ML-r²SCAN+rVV10 predicts that Ba3Ca5Te8 [R-3m] has a hole effective mass m_h* of 0.62 m_e. ML-r²SCAN predicts that GeB3O6 [Pa-3] has a hole effective mass m_h* of 15.0 m_e. ML-r²SCAN predicts that K3Pb(HF2)F6 [C2/c] has a hole effective mass m_h* of 20.5 m_e. ML-r²SCAN predicts that Hf7TcO16 [Fm-3m] has a hole effective mass m_h* of 3.7 m_e. ML-r²SCAN+rVV10 gives Rb2LiSbBr6 [Fm-3m] a hole effective mass m_h* of 1.25 m_e. ML-r²SCAN+rVV10 gives Rb3Sr6In2Cu4Br21 [C2/m] a hole effective mass m_h* of 7.6 m_e. ML-r²SCAN gives RbLa5AgRh2Se2O20 [P-1] a hole effective mass m_h* of 8.8 m_e. ML-r²SCAN+rVV10 predicts that K2LiSrF5 [Cmc21] has a hole effective mass m_h* of 13.3 m_e. ML-r²SCAN+rVV10 predicts that PtSeS [R-3m] has a hole effective mass m_h* of 1.05 m_e. ML-r²SCAN+rVV10 predicts that Sr2Ga2Ge2O [P63/mmc] has a hole effective mass m_h* of 0.273 m_e. ML-r²SCAN+rVV10 gives Li4BaSe3 [R-3m] a hole effective mass m_h* of 0.95 m_e. ML-r²SCAN gives HgZrV2O8 [C2/m] a hole effective mass m_h* of 2.44 m_e. ML-r²SCAN gives NaHg2BiPd3F16 [I4122] a hole effective mass m_h* of 9.1 m_e. ML-r²SCAN+rVV10 predicts that AgMgVCl6 [P-31c] has a hole effective mass m_h* of 2.83 m_e. ML-r²SCAN gives Ba7La(AlO3)6 [R-3] a hole effective mass m_h* of 9.0 m_e. ML-r²SCAN gives Ca3As2S6 [P-1] a hole effective mass m_h* of 1.38 m_e. ML-r²SCAN gives NaSr3NbO6 [R-3c] a hole effective mass m_h* of 4.7 m_e. ML-r²SCAN+rVV10 predicts that Sr7PbS8 [P4/mmm] has a hole effective mass m_h* of 0.49 m_e. ML-r²SCAN+rVV10 predicts that CsGeClF2 [P1] has a hole effective mass m_h* of 1.89 m_e. ML-r²SCAN+rVV10 gives TlIO4·3H2O [P63mc] a hole effective mass m_h* of 5.7 m_e. ML-r²SCAN predicts that Li6MoO6 [R-3] has a hole effective mass m_h* of 3.4 m_e. ML-r²SCAN gives AcCuAsH [P3m1] a hole effective mass m_h* of 0.32 m_e. ML-r²SCAN+rVV10 gives Rb8Au2O3 [C2/m] a hole effective mass m_h* of 7.8 m_e. ML-r²SCAN predicts that Rb3TlNp2S8 [P-3m1] has a hole effective mass m_h* of 2.40 m_e. ML-r²SCAN+U+rVV10 predicts that KInMnCl6 [P312] has a hole effective mass m_h* of 13.0 m_e. ML-r²SCAN predicts that Ba2PdPtO6 [C2/m] has a hole effective mass m_h* of 3.4 m_e. ML-r²SCAN+U predicts that GdMn2PaO8 [P1] has a hole effective mass m_h* of 3.17 m_e. ML-r²SCAN predicts that Li6Sn2O7 [P-1] has a hole effective mass m_h* of 3.7 m_e. ML-r²SCAN+U+rVV10 gives Cs2SnBrCl5 [I4mm] a hole effective mass m_h* of 2.05 m_e. ML-r²SCAN+U gives Cu2CrTa2O8 [C2/c] a hole effective mass m_h* of 12.4 m_e. ML-r²SCAN+rVV10 gives K2SrBr4 [Pbam] a hole effective mass m_h* of 3.04 m_e. ML-r²SCAN+rVV10 gives Cs2Ge3Cl8 [C2/m] a hole effective mass m_h* of 7.1 m_e.